Machine-learning estimates, not calculations

monoclinic HfO2 (P21/c), La on Hf's site next to interstitial N
functional: surrogate HSE06
binding energy of the 0 complex: 0.78 eV